Machine-learning estimates for materials that may not exist.

| formula | symmetry | functional | result |
|---|---|---|---|
| HgSiF6 | Fm-3m, #225 | ML-r²SCAN | cohesive energy 4.0 eV/atom |
| In2Mg3ScGe6 | C2/m, #12 | ML-r²SCAN | permittivity at 633 nm (ε1) -8 |
| SnPd2U2 | P42/mnm, #136 | ML-r²SCAN | size of the spin polarisation at Fermi level 1 % |
| Sn22Co35CaGe6 | Cmmm, #65 | ML-r²SCAN | largest atomic moment 1.4 μB |